Surrogate-model predictions

According to ML-predicted r2SCAN+rVV10, cubic SrHg(110) on cubic ZnAl$_2$O$_4$(100) (remark: this method failed a lab check: work of separation) has a work of separation of 2.05 J/m². According to ML-predicted r2SCAN+rVV10, Fm-3m Al(110) on P42/mnm TaO2(101) has a work of separation of 1.76 J/m². According to ML-predicted r2SCAN+rVV10, orthorhombic ScGe(111) on cubic CdF$_2$(111) (remark: this method failed a lab check: work of separation) has a work of separation of 1.47 J/m². At the ML-predicted r2SCAN+rVV10 level, tetragonal Pt$_2$Si(112) on cubic Co$_2$FeAl(100) shows a work of separation of 3.79 J/m².